Surrogate-model predictions

Fm-3m Cs2PbCl6(110) on Fm-3m PbSe(110) by ML-estimated r2SCAN+rVV10 -> work of separation W$_{sep}$ 0.68 J m⁻²
P6/mmm BaAg5(10-10) on Fm-3m Ni(100) by ML-estimated r2SCAN+rVV10 -> work of separation W$_{sep}$ 2.62 J m⁻²
Fd-3m Bi2Ru2O7(111) on P4/nmm ZrSiSe(001) by ML-estimated r2SCAN+rVV10 -> work of separation W$_{sep}$ 0.52 J m⁻²
C2/m Al2O3(100) on Fddd RuAl2(001) by ML-estimated r2SCAN+rVV10 -> work of separation W$_{sep}$ 0.4 J m⁻²
interface between Ba(110) and Mo$_2$N(001) (anti-anatase type) by ML-estimated r2SCAN+rVV10 (remark: this method has passed no lab check, and failed one on pairs that react) -> work of separation W$_{sep}$ 1.63 J m⁻²
OsP$_2$(101) grown on CaSe(100) by ML-estimated r2SCAN+rVV10 -> work of separation W$_{sep}$ 0.78 J m⁻²
CoPt(100) grown on SrSn$_2$As$_2$(0001) by ML-estimated r2SCAN+rVV10 -> work of separation W$_{sep}$ 2.12 J m⁻²
NaHoS$_2$(10$\bar{1}$1) grown on Mg$_2$Ge(111) by ML-estimated r2SCAN+rVV10 -> work of separation W$_{sep}$ 0.71 J m⁻²
KCuO$_2$(110) grown on Li$_2$O(111) by ML-estimated r2SCAN+rVV10 -> work of separation W$_{sep}$ 0.57 J m⁻²
AlB2-type YSi$_2$(11$\bar{2}$0) grown on tetragonal MoO$_2$(100) by ML-estimated r2SCAN+rVV10 -> work of separation W$_{sep}$ 1.09 J m⁻²
Ca$_4$As$_2$O(001) grown on CuGaO$_2$(01$\bar{1}$2) by ML-estimated r2SCAN+rVV10 -> work of separation W$_{sep}$ 0.98 J m⁻²
FeB(001) grown on AlInP$_2$(100) [zincblende (110)] by ML-estimated r2SCAN+rVV10 (remark: this method failed a lab check: work of separation) -> work of separation W$_{sep}$ 1.88 J m⁻²
Bi$_2$Te$_2$Se(0001) grown on BaAgSb(0001) by ML-estimated r2SCAN+rVV10 -> work of separation W$_{sep}$ 0.46 J m⁻²
interface between Zn(0001) and B-ended ZrB$_2$(0001) (aluminium diboride type) by ML-estimated r2SCAN+rVV10 (remark: this method has passed no lab check, and failed one on pairs that react) -> work of separation W$_{sep}$ 2.57 J m⁻²
In$_2$Ge$_2$O$_7$(110) grown on RbF(100) by ML-estimated r2SCAN+rVV10 -> work of separation W$_{sep}$ 0.65 J m⁻²
RuB$_2$(001) grown on KInTe$_2$(211) by ML-estimated r2SCAN+rVV10 (remark: this method failed a lab check: work of separation) -> work of separation W$_{sep}$ 1.68 J m⁻²
Mo$_2$GaC(10$\bar{1}$0) grown on LaRh(010) by ML-estimated r2SCAN+rVV10 -> work of separation W$_{sep}$ 1.82 J m⁻²
Cu$_2$S(101) grown on BeSe(100) by ML-estimated r2SCAN+rVV10 -> work of separation W$_{sep}$ 0.63 J m⁻²
LaOCl(001) grown on BiSe$_2$(100) by ML-estimated r2SCAN+rVV10 -> work of separation W$_{sep}$ 0.27 J m⁻²
PbClF(001) grown on LaSF(101) by ML-estimated r2SCAN+rVV10 -> work of separation W$_{sep}$ 0.72 J m⁻²
Mo$_3$Ga(110) grown on Pt(111) by ML-estimated r2SCAN+rVV10 -> work of separation W$_{sep}$ 5.32 J m⁻²
CuAu(110) grown on Ge$_4$As$_2$Te$_7$(0001) by ML-estimated r2SCAN+rVV10 (remark: this method failed a lab check: work of separation) -> work of separation W$_{sep}$ 1.17 J m⁻²
interface between Rh(111) and ScN(001) (rock salt type) by ML-estimated r2SCAN+rVV10 (remark: this method failed its lab check) -> work of separation W$_{sep}$ 2.46 J m⁻²
TiRu(111) grown on Bi(0001) by ML-estimated r2SCAN+rVV10 -> work of separation W$_{sep}$ 2.54 J m⁻²